Neural-network predictions (not first-principles results)

| crystal | space group | method | hole density of states mass [m_e] |
|---|---|---|---|
| monoclinic C12H7I2P | #4 | ML-r²SCAN+rVV10 | 6.1 |